| Crystal | Symmetry | Method | ΔH_f [eV per atom] |
|---|---|---|---|
| SnWO4 | Pnma | ML-r2SCAN | -1.99 |